Estimates for ideal, clean interfaces

When the TaSi<sub>2</sub> (0001) (P6<sub>4</sub>22)/Pd (111) (Fm-3m) interface is calculated with surrogate r2SCAN+rVV10, the work of separation is 5.07 J/m².
When Fd-3m PrPt2(111) on Fm-3m Li3Sb(100) is calculated with surrogate r2SCAN+rVV10 (remark: this method failed a lab check: work of separation), the work of separation is 1.92 J/m².
When the La<sub>2</sub>GeI<sub>2</sub> (0001) (R-3m)/Sr<sub>2</sub>Nb<sub>2</sub>O<sub>7</sub> (010) (Cmc2<sub>1</sub>) interface is calculated with surrogate r2SCAN+rVV10, the work of separation is 0.26 J/m².
When TaN-terminated Ta<sub>2</sub>N (10−11) with a Na (110) overlayer is calculated with surrogate r2SCAN+rVV10 (remark: this method has passed no lab check, and failed one on pairs that react), the work of separation is 1.17 J/m².
We ran surrogate r2SCAN+rVV10 on the HfMo<sub>2</sub> (110) (Fd-3m)/TmAu (110) (Pm-3m) interface and found that its work of separation is 3.21 J/m².
When I-4 ZnGa2S4(100) on I41/a CaWO4(001) is calculated with surrogate r2SCAN+rVV10, the work of separation is 0.61 J/m².
When the Sr<sub>2</sub>Nb<sub>2</sub>O<sub>7</sub> (010) (Cmc2<sub>1</sub>)/InGaN<sub>2</sub> (100) (Pmc2<sub>1</sub>) [wurtzite (11-20)] interface is calculated with surrogate r2SCAN+rVV10, the work of separation is 0.81 J/m².
When P63/mmc Ti(0001) on P-3m1 MgCl2(0001) is calculated with surrogate r2SCAN+rVV10 (remark: this method failed a lab check: work of separation), the work of separation is 0.27 J/m².